In place of calculations or measurements, all entries below give a machine-learned model's estimate of what the named method would yield. Some random noise has been added.

Estimated HSE binding energy (positive if they attract) (between neutral defects) for a Br dopant on an O site paired with a Ti monovacancy in anatase titania: 5.6 eV.
Estimated r²SCAN predicts the dopant segregation energy for an interface between RhSi and SiGe(100) containing the C_Si substitutional defect (remark: an idealized interface) to be about -1.0 eV.
The entry for the Pt(001)/ZnO(10-10) (wurtzite structure) boundary decorated with 2.4e14 F atoms per square centimetre (remark: not checked against measurements) records the estimated r²SCAN film-substrate work of separation (including relaxation, with the impurity remaining on the surface where it is more stable) as 0.82 J m⁻².
The interfacial dopant segregation energy obtained with estimated r²SCAN for an interstitial Mn atom at the interface that Si(100) forms with Ti<sub>2</sub>Ga<sub>3</sub> (remark: an idealized interface) is -2.5 eV.
[estimated r²SCAN] The segregation energy per dopant atom for Al at an interstitial site at the interface of Ge(110) with an overlayer of NiSi<sub>2</sub> (remark: an idealized interface) is about -1.6 eV.
For reference, the estimated HSE association energy (neutral defects, positive means attraction) for a Sn_Zr-V_Zr pair in monoclinic zirconia (P2₁/c, #14) is about -0.6 eV.
Estimated r2SCAN+rVV10 puts the relaxed separation work (lower of the values for leaving the impurity on the film or on the substrate) for the Co(0001)/VB(111) (CrB structure) interface with 8.6 Cl atoms per square nanometre (remark: this method has passed no lab check, and failed one on pairs that react) at 0.7 J m⁻².
The value we adopt for the estimated HSE binding energy of the complex (neutral defects, energy released on pairing) of a chromium interstitial adjacent to a gold interstitial in zincblende zinc(II) sulfide (F-43m) is 2.07 eV.
